NaZnHf2F11 (space group C2/m) was studied in ML-hybrid DFT (HSE06), where its estimated E_gap equals 8.7 eV.
Within ML-r2SCAN+rVV10, Br6 Cs2 Mg1 Zn1 (space group Cc) (remark: without LO-TO splitting) is found to have an ω_max(Γ) of 283 cm-1.
Within ML-DFT (r2SCAN), InGaP2(001) covered by tantalum diboride is found to have an interfacial energy per unit area (γ_int) of 1.0 J m⁻².
the platinum(111)/tugarinovite-structured tungsten dioxide (100) interface was studied in ML-r2SCAN+rVV10 (remark: this method failed a lab check), where its interfacial cleavage energy equals 2.1 J m⁻².
Within ML-HSE06 + SOC, zinc selenide/Zn0.125Mg0.875S, strained to MgS (001) (remark: this method failed a lab check) is found to have an Ec(Zn0.125Mg0.875S) - Ec(ZnSe) of 0.5 eV.
Within ML-DFT (r2SCAN), Cd3Os deposited on a-HfO2 (remark: a learned potential made the glass) is found to have a rigid work of separation of 0.7 J m⁻².
Within ML-hybrid DFT (HSE06), a N2 Pr4 Te3(100) slab (space group Pnma) (from the bulk band edges) (remark: 4f levels left out) is found to have a VBM depth below vacuum of 4.8 eV.
Within ML-r2SCAN+rVV10 with HSE06 band edges, P-3m1 Sb2Te(0001) on P42/nmc ZrO2(100) (remark: this method failed a lab check) is found to have a barrier height ΦBn of 2.9 eV.
amorphous Zr0.9P0.1O2.05 on GaN was studied in ML-r2SCAN with hybrid band edges (remark: a learned potential made the glass; this method failed a lab check), where its conduction band discontinuity (Zr0.9P0.1O2.05 relative to GaN) equals 1.6 eV.
ScCu on β-Ga2O3(100) was studied in ML-DFT (r2SCAN), where its interfacial energy per unit area (γ_int) equals -4.8 J m⁻².
Within ML-r2SCAN+rVV10, Co1 Cs4 I8 Mn1 (space group I4mm) is found to have an incompressibility of 14 GPa.
Au3 Sb4 Sm2 Y1 (space group I-42d) (at 300 kelvin) was studied in ML-DFT (r2SCAN), where its lattice thermal conductivity κ_pure of isotopically pure material equals 1.3 W/mK.